Estimates from a network trained on simulations for known or invented materials:

CaIn2S4 (Cccm, orthorhombic), aluminum incorporated on the indium sublattice, at the defect's most favorable μ limit | ML-r2SCAN with HSE06 band edges (remark: further charges may be stable) | E_form (E_F at midgap): 0.10 eV
ZnGaAsS (R3m, rhombohedral), silicon incorporated on the gallium sublattice | an ML model of the study of a defect (r2SCAN, against HSE06's band edges) (remark: further charges may be stable) | E_f(defect) at E_F = (E_V + E_C)/2 for the most favorable chemical potentials: 0.35 eV
TiPtGe (F-43m), Al on Ge's site, in the growth that favours it most | ML-r2SCAN with HSE06 band edges (remark: further charges may be stable) | E_form (E_F at midgap): -0.23 eV
Sr2GeO4 (Pna21), Sn on Ge's site, in the growth that favours it most | ML-r2SCAN with HSE06 band edges (remark: further charges may be stable) | E_form (E_F at midgap): 0.79 eV